| compound | symmetry | case | functional | change of the net moment by a vacancy [μB] |
|---|---|---|---|---|
| K2Sr14Ge3Te9 | P2 | neutral V(Te) | ML-r2SCAN+rVV10 | 0.001 |
| Fe3Ga13 | Amm2 | neutral V(Fe) | ML-DFT (r2SCAN) | 0.498 |